Q: What does ML-r2SCAN give for a (101̄) slab of BeO₃Pt (space group No. 2)?
A: The ionization potential is 6.22 eV.

Task: estimate the ML-r2SCAN+U, with HSE06's ε∞ result for F₅FeZn (space group No. 2).
Answer: low-frequency dielectric constant 8.1

Q: What does ML-r2SCAN with HSE06 band edges give for Al on the Si site (Al_Si) in Os₂Si₃ (space group No. 60) (at the chemical potential limit most favorable to the defect) (remark: further charges may be stable)?
A: The formation energy ΔEf with the Fermi level at the center of the bandgap is 0.28 eV.

Q: What does ML-r2SCAN give for Al₈HfO₁₄ (space group No. 26)?
A: The effective mass of a hole (m*h) is 6.6 mₑ.

Q: What does ML-r2SCAN give for Ni₂In₃/AlGaSb₂(001)?
A: The interfacial energy is 0.75 J/m².

Q: What does ML-r2SCAN+rVV10 give for AsH₂O₆PTc (space group No. 12)?
A: The effective mass of a hole (m*h) is 6.0 mₑ.

Q: What does ML-r2SCAN with HSE06 band edges give for Nb₃Sn/Ge(100) (remark: this method failed a lab check)?
A: The n-type Schottky barrier is 0.52 eV.

Q: What does ML-r2SCAN give for Be₂Cd₃O₅ (space group No. 29)?
A: The estimated bandgap energy is 0.99 eV.

Task: estimate the ML-r2SCAN+rVV10 result for amorphous WSbSeS (atomic ratio W:Sb:Se:S = 17:23:17:43) (remark: a learned potential made the glass).
Answer: E_form -0.34 eV per atom

Q: What does ML-r2SCAN give for AuLa₂Pd₃Zn₄ (space group No. 115)?
A: The estimated bandgap energy is 0.00 eV.

Task: estimate the ML-r2SCAN result for AlZnCr5Mo9 (space group C2).
Answer: ωp 2.67 eV

Q: What does ML-DD-RSH-CAM give for a Mn vacancy (V_Mn) in Cu₄Ge₄Mn₃S₆Se₆ (space group No. 2) (remark: further charges may be stable)?
A: The (0/-) charge transition level above the VBM is 0.53 eV.

Task: estimate the ML model of a dielectric-dependent hybrid+SOC result for the junction between LaScO₃ and Sr₀.₅Pb₀.₅SnO₃ (substrate: La₀.₅Bi₀.₅LuO₃(001)) (remark: this method failed a lab check).
Answer: valence band lineup (LaScO₃ measured from Sr₀.₅Pb₀.₅SnO₃) -0.33 eV

Task: estimate the ML-r2SCAN result for Ge₅Ru₃Y₂ (space group No. 72).
Answer: compression modulus 147 GPa

Q: What does ML-r2SCAN+rVV10 give for BrClH₁₀OSi₉ (space group No. 2)?
A: The heat of formation is -0.25 eV per atom.

Task: estimate the ML-r2SCAN result for Bi₁₂F₅O₁₆ (space group No. 2).
Answer: effective mass of a hole (m*h) 10.9 mₑ

Task: estimate the ML-r2SCAN result for a dilute Sn solute in bcc Ta.
Answer: dissolution energy from the elemental solute -0.36 eV

Q: What does ML-r2SCAN+rVV10 give for Cr4RuPt3O20 (space group Imma)?
A: The heat of formation is -1.25 eV per atom.

Task: estimate the ML-HSE06 result for a Te vacancy (V_Te) in KNaTe (space group No. 129) (remark: further charges may be stable).
Answer: (+/0) charge transition level above the VBM 2.10 eV

Task: estimate the ML-r2SCAN with hybrid band edges result for an amorphous Be₀.₇Al₀.₃O₁.₁₅ gate dielectric on GaSb (remark: a learned potential made the glass; this method failed a lab check).
Answer: conduction band lineup (Be₀.₇Al₀.₃O₁.₁₅ measured from GaSb) 3.16 eV

Task: estimate the ML-r2SCAN+rVV10 result for a (111) slab of Mg₆SrZn₂ (space group No. 123).
Answer: E_vac − EF 3.57 eV

Q: What does ML-r2SCAN with hybrid band edges give for an amorphous Al₀.₉Tm₀.₁O₁.₅ gate dielectric on GaN (remark: a learned potential made the glass; this method failed a lab check; 4f levels left out)?
A: The conduction band lineup (Al₀.₉Tm₀.₁O₁.₅ measured from GaN) is 2.46 eV.

Task: estimate the ML-PBEsol result for MgRhSrW₃ (space group No. 6).
Answer: resistivity ρ at 300 K 40.1 micro-ohm cm

Q: What does ML-r2SCAN with HSE06 band edges give for Ag₃In/AlP(110) (remark: this method failed a lab check)?
A: The n-type Schottky barrier is 1.00 eV.